Learned estimates of DFT results

With ML-r2SCAN+rVV10 with HSE06 band edges, we obtain for the Ni3Sn4 (001)/RbH (100) interface (remark: this method failed a lab check) an n-type Schottky barrier height of 1.17 eV.